At the ML-r2SCAN+rVV10 with HSE06 band edges level, cubic BaSnO3(110) covered by cubic ZrO2(110), lattice match 4 shows a VBO (ZrO2 relative to BaSnO3) of 0.35 eV.
At the ML-r2SCAN+rVV10 with HSE06 band edges level, P-4m2 InGaAs2(100) [zincblende (110)] on P-31m BaSb2O6(11-20) shows a VBO (InGaAs2 relative to BaSb2O6) of 3.59 eV.
According to ML-r2SCAN+rVV10 with HSE06 band edges, rhombohedral CuFeO2(01-12) covered by rhombohedral SrCN2(01-12) has a VBO (SrCN2 relative to CuFeO2) of -0.99 eV.
According to ML-r2SCAN+rVV10 with HSE06 band edges, cubic ScNiBi(100) covered by B1 KF(100) has a VBO (KF relative to ScNiBi) of -6.76 eV.
According to ML-r2SCAN+rVV10 with HSE06 band edges, cubic PtP2(110) covered by orthorhombic Na2PtO2(001) has a VBO (Na2PtO2 relative to PtP2) of 0.07 eV.
According to ML-r2SCAN+rVV10 with HSE06 band edges, 2H delafossite AgAlO2(10-10) covered by rhombohedral TlErS2(0001) (remark: 4f levels left out) has a VBO (TlErS2 relative to AgAlO2) of 2.38 eV.
At the ML-r2SCAN+rVV10 with HSE06 band edges level, Pnma LaYO3(001) on Immm RbC(101), fit 2 shows a VBO (LaYO3 relative to RbC) of 0.44 eV.
According to ML-r2SCAN+rVV10 with HSE06 band edges, cubic BaSnO3(110) covered by cubic SnF3(110) has a VBO (SnF3 relative to BaSnO3) of 0.45 eV.
At the ML-r2SCAN+rVV10 with HSE06 band edges level, hexagonal CaTa4O11(11-20) covered by orthorhombic PtO2(010) shows a VBO (PtO2 relative to CaTa4O11) of 0.75 eV.
According to ML-r2SCAN+rVV10 with HSE06 band edges, monoclinic Bi2Se3O10(110) covered by cubic C(100) has a VBO (C relative to Bi2Se3O10) of 1.62 eV.
At the ML-r2SCAN+rVV10 with HSE06 band edges level, P43212 Cu2S(101) on F-43m GaAs(110) shows a VBO (Cu2S relative to GaAs) of -0.42 eV.
According to ML-r2SCAN+rVV10 with HSE06 band edges, monoclinic Sc2Si2O7(010) covered by β-BeO2H2(011), lattice match 3 has a VBO (BeO2H2 relative to Sc2Si2O7) of -0.91 eV.
At the ML-r2SCAN+rVV10 with HSE06 band edges level, F-43m SiGe(110) on P42/mnm SnO2(100), fit 2 shows a VBO (SiGe relative to SnO2) of 3.33 eV.
At the ML-r2SCAN+rVV10 with HSE06 band edges level, P-31m CaSb2O6(10-11) on R-3m B(10-11) shows a VBO (CaSb2O6 relative to B) of -3.96 eV.
According to ML-r2SCAN+rVV10 with HSE06 band edges, cubic GaAs(110) covered by tetragonal Ba4Sb2O(001), lattice match 3 has a VBO (Ba4Sb2O relative to GaAs) of 0.59 eV.
At the ML-r2SCAN+rVV10 with HSE06 band edges level, anti-K2NiF4-type Ca4P2O(001) covered by cubic perovskite RbCaF3(110) shows a VBO (RbCaF3 relative to Ca4P2O) of -6.04 eV.
According to ML-r2SCAN+rVV10 with HSE06 band edges, cubic HfO2(111) covered by trigonal Pr2O2S(0001) (remark: 4f levels left out) has a VBO (Pr2O2S relative to HfO2) of 0.80 eV.
According to ML-r2SCAN+rVV10 with HSE06 band edges, P2/c InNbO4(010) on 6H SiC(0001)B has a VBO (InNbO4 relative to SiC) of -2.54 eV.
According to ML-r2SCAN+rVV10 with HSE06 band edges, cubic InP(110) covered by tetragonal BiOF(001) has a VBO (BiOF relative to InP) of -2.86 eV.
At the ML-r2SCAN+rVV10 with HSE06 band edges level, tetragonal AlInP2(100) [zincblende (110)] covered by cubic CdSe(100) shows a VBO (CdSe relative to AlInP2) of -0.18 eV.
At the ML-r2SCAN+rVV10 with HSE06 band edges level, P-31m InSiTe3(0001) on F-43m BeSe(110) shows a VBO (InSiTe3 relative to BeSe) of 0.88 eV.
At the ML-r2SCAN+rVV10 with HSE06 band edges level, trigonal AgScSe2(10-10) covered by rhombohedral CrBr3(0001) shows a VBO (CrBr3 relative to AgScSe2) of -1.60 eV.
According to ML-r2SCAN+rVV10 with HSE06 band edges, monoclinic Y2MoO6(100) covered by tetragonal BaCu2O2(100) has a VBO (BaCu2O2 relative to Y2MoO6) of 1.53 eV.
At the ML-r2SCAN+rVV10 with HSE06 band edges level, matlockite-type BaHCl(001) covered by monoclinic AlGa3N4(010) [wurtzite (11-20)] shows a VBO (AlGa3N4 relative to BaHCl) of 0.43 eV.